| Crystal | Space group | Case | Theory | Remark | E$_{form}$ (E$_F$ at midgap) [eV] |
|---|---|---|---|---|---|
| rhombohedral Nb$_4$TiBa$_6$O$_{18}$ | R$\bar{3}$m, no. 166 | point defect K$_{\mathrm{Ba}}$, at the chemical potential limit most favorable to the defect | ML-r2SCAN with HSE06 band edges | further charges may be stable | 0.1 |